Rb2AlSnMoS7 in P3m1 was studied in ML-r2SCAN, where its plasma frequency equals 1.1 eV.
Li2NiSn in F-43m was studied in ML-r²SCAN, from the Fermi surface, where its mean plasma frequency equals 6.7 eV.
Within ML-r2SCAN, tetragonal Cu2AuZn2 in #139 is found to have a plasma frequency of 8.6 eV.
Within ML-r2SCAN, ZrRhZn4 in F-43m is found to have a plasma frequency of 2.6 eV.
hexagonal ZrNiPdAl in #186 was studied in ML-r2SCAN, where its plasma frequency equals 4.3 eV.
Within ML-r2SCAN, tetragonal Sn4MoN2 in #99 is found to have a plasma frequency of 4.4 eV.
Within ML-r2SCAN, monoclinic Y2Si2Ni3Ge2Ir3 in #12 is found to have a plasma frequency of 3.3 eV.
Within ML-r2SCAN, orthorhombic Si3GaAl in #71 is found to have a plasma frequency of 4.1 eV.
Within ML-r2SCAN, triclinic Ti8C3N4 in #1 is found to have a plasma energy in r2SCAN of 3.1 eV.
hexagonal Y3Ge3PdCuIn in #174 was studied in ML-r2SCAN, where its plasma frequency equals 2.6 eV.
Within ML-r2SCAN, MgHfIr2 in Pnnm is found to have a plasma frequency of 2.5 eV.
Within ML-r2SCAN, rhombohedral Ag3HgRu4O12 in #146 is found to have a plasma frequency of 1.0 eV.
Within ML-r2SCAN, rhombohedral Ca2Al3GaSi2Au in #148 is found to have a plasma frequency of 3.5 eV.
Within ML-r2SCAN, rhombohedral ScCu9Sn2 in #166 is found to have a plasma frequency of 4.2 eV.
Within ML-r2SCAN, orthorhombic Ba4PdCd3 in #25 is found to have a plasma frequency of 2.7 eV.
Within ML-r2SCAN, rhombohedral Ba2Y2Zn4MoPd in #146 is found to have a plasma frequency of 2.1 eV.
tetragonal Ba4Al2Ga3Ge3Ir8 in #115 was studied in ML-r2SCAN, where its plasma frequency equals 3.2 eV.
Within ML-r2SCAN, tetragonal LaPd4Si12 in #75 is found to have a plasma frequency of 3.2 eV.
Within ML-r²SCAN+rVV10, trigonal Ta3Ir3Bi2 in #143 is found to have a plasma frequency of 2.0 eV.
Within ML-r2SCAN, CaVGe3 in P63/mmc is found to have a plasma frequency of 2.1 eV.
Within ML-r²SCAN+rVV10, tetragonal NbCuTe3Se2 in #107 is found to have a plasma frequency of 2.5 eV.
Within ML-r2SCAN, monoclinic Hg2Rh9Se12 in #12 is found to have a plasma frequency of 1.6 eV.
Within ML-r2SCAN, triclinic Au2GeBi2 in #2 is found to have a plasma frequency of 4.9 eV.
monoclinic Zr2NiP in #11 was studied in ML-r2SCAN, where its plasma frequency equals 3.1 eV.
Within ML-r2SCAN, orthorhombic Ba2AuSe in #59 is found to have a plasma frequency of 2.5 eV.
orthorhombic Ga6Pd5Cu in #71 was studied in ML-r2SCAN, where its plasma frequency equals 6.8 eV.
Within ML-r2SCAN, tetragonal ZnIn2Ga9 in #123 is found to have a plasma frequency of 9.1 eV.
Within ML-r2SCAN, monoclinic Ca4Ir5Ge3 in #8 is found to have a plasma frequency of 2.5 eV.
Ba5In2Sb in I4/mcm was studied in ML-r2SCAN, where its plasma frequency equals 1.4 eV.
tetragonal In12SnBi5As3 in #115 was studied in ML-r²SCAN+rVV10, where its plasma frequency equals 1.8 eV.
Within ML-r²SCAN, from the Fermi surface, orthorhombic Pd2Se in #58 is found to have a mean plasma frequency of 3.7 eV.
Within ML-r2SCAN, orthorhombic La9Y3FeSb36Pt in #51 is found to have a plasma frequency of 3.0 eV.